| crystal | functional | specific interface energy γ_i [J/m²] |
|---|---|---|
| Ta deposited on BP (110) | ML-DFT-r2SCAN | 0.64 |
| V2C on GaP(001) | ML-DFT-r2SCAN | 1.18 |
| Ag deposited on GaP (110) | ML-DFT-r2SCAN | 1.03 |
| Ni2In deposited on GaN (0001) | ML-DFT-r2SCAN | 1.06 |
| VRh deposited on AlAs (001) | ML-DFT-r2SCAN | 0.49 |
| YTe deposited on ZnO (10-10) | ML-DFT-r2SCAN | -2.86 |
| ScSn2 on AlN(10-10) | ML-DFT-r2SCAN | 1.27 |
| HfPt3 deposited on GaAs (001) | ML-DFT-r2SCAN | 1.14 |
| V4As3 deposited on α-Ga2O3 (11-20) | ML-DFT-r2SCAN | 0.29 |
| Ni4B3 on GaN(000-1) | ML-DFT-r2SCAN | 1.82 |
| PdGe deposited on c-BN (001) | ML-DFT-r2SCAN | 4.84 |
| Ir2Si deposited on InAlAs2 (110) | ML-DFT-r2SCAN | 0.89 |
| PdBi2 on SiGe(001) | ML-DFT-r2SCAN | 0.60 |
| Ca5Sb3 deposited on BP (001) | ML-DFT-r2SCAN | 0.49 |
| MoAl5 deposited on 3C-SiC (110) | ML-DFT-r2SCAN | 2.30 |
| Au3Zn deposited on AlGaN2 (0001) | ML-DFT-r2SCAN | 1.02 |